Surrogate-model predictions

| compound | symmetry | system | method | remark | result |
|---|---|---|---|---|---|
| baddeleyite-type hafnium oxide | - | Ta–As complex (TaHf–AsO) | surrogate HSE06 hybrid DFT | shallow levels aren't counted | (8+/6+) charge transition level below the CBM 4.97 eV |
| gallium nitride | - | K–vacancy complex (K$_{i}$–V$_{Ga}$) | ML-predicted HSE06 hybrid DFT | shallow levels aren't counted | (+/0) charge transition level below the CBM 2.43 eV |
| 4H-silicon carbide | - | Cl–O complex (Cl$_{i}$–O$_{C}$) | surrogate HSE06 hybrid DFT | shallow levels aren't counted | (+/-) charge transition level below the CBM 0.2 eV |
| beta-gallium oxide | C2/m | Mn–Ge complex (MnGa–GeGa) | ML-estimated HSE06 hybrid DFT | shallow levels aren't counted | (+/0) charge transition level below the CBM 1.83 eV |